an ML model of a learned potential predicts that a-Ga–As–Te (42 at.% Ga, 11 at.% As and 47 at.% Te) has a density of 5.1 g/cm³. an ML model of a learned potential gives a-Ge–As–Te–Se (12 at.% Ge, 39 at.% As, 42 at.% Te and 7 at.% Se) a density of 5.0 g/cm³. an ML model of a learned potential predicts that a-Sn–As–Sb–Te–Se (16 at.% Sn, 5 at.% As, 41 at.% Sb, 32 at.% Te and 6 at.% Se) has a density of 5.9 g/cm³. an ML model of a learned potential predicts that amorphous titanium silicon yttrium oxynitride (Ti0.61Si0.33Y0.06O0.985N0.657) has a density of 4.0 g/cm³. an ML model of a learned potential predicts that a-Si0.74Y0.18Ti0.04Ta0.04Ox has a density of 2.9 g/cm³. an ML model of a learned potential predicts that a-Ge–Si–Se (4 at.% Ge, 26 at.% Si and 70 at.% Se) has a density of 3.2 g/cm³. an ML model of a learned potential gives amorphous aluminum scandium germanium oxynitride (Al0.41Sc0.29Ge0.3O1.023N0.418) a density of 3.6 g/cm³. an ML model of a learned potential gives amorphous Si50Al50 oxide a density of 2.5 g/cm³. an ML model of a learned potential predicts that amorphous Ta68As26Ti6 oxide has a density of 5.6 g/cm³. an ML model of a learned potential gives amorphous Si66Al22Y12 oxynitride with 36% N a density of 3.1 g/cm³. an ML model of a learned potential predicts that a-Si0.69Al0.25Mg0.06Ox has a density of 2.3 g/cm³. an ML model of a learned potential gives a-As–Sb–Te–S (26 at.% As, 9 at.% Sb, 26 at.% Te and 39 at.% S) a density of 4.2 g/cm³.